Surrogate-model predictions

Compound; Theory; Remark; Work of separation [J/m²]
V (111) with a Hf2Ge (101) overlayer; ML-predicted r2SCAN+rVV10; -; 3.95
LaGaO3 (110) with a Hf3Si2 (110) overlayer; ML-predicted r2SCAN+rVV10; this method failed a lab check: work of separation; 3.19
ZrSi2 (010) with a HoHg (100) overlayer; ML-predicted r2SCAN+rVV10; -; 3.69
P-31m Ta2N(11-2-1) on I-42m Cu2ZnSiTe4(110); ML-predicted r2SCAN+rVV10; this method failed a lab check: work of separation; 1.65
NiSi2 (110) with a Nb4AlC3 (0001) overlayer; ML-predicted r2SCAN+rVV10; -; 4.1
Cmcm FeAl6(100) on Fm-3m CsH(110); ML-predicted r2SCAN+rVV10; this method failed a lab check: work of separation; 1.11
Li2O (111)–Ga (010) interface; ML-predicted r2SCAN+rVV10; this method failed a lab check: a work of adhesion's change between two substrates; 0.52
HgIn (01-12) with a Ti3AlC (111) overlayer; ML-predicted r2SCAN+rVV10; -; 2.36